- Al2Te2S in Ama2: ML-r²SCAN electronic permittivity by r2SCAN 5.73
- rhombohedral Gd2CBr in #166: ML-GGA-PBEsol phonon-limited resistivity at 300 K 44.3 μΩ cm
- C27H28NI2PPd in P1: ML-r2SCAN+rVV10 hole mass 11.2 m_e
- Nb in Im-3m, dilute Zr solute: ML-r²SCAN heat of solution from its element 0.41 eV